# Learned estimates of DFT results (not calculations)

Formula  Theory  Remark  Static relative permittivity
a-Si0.91Ba0.09O0.82N0.727  ML-DFT (r2SCAN)  a learned potential made the glass  7.21
a-Si44H32N24 (mass density 2.274 g cm⁻³)  ML-DFT (r2SCAN)  a learned potential made the glass  9.1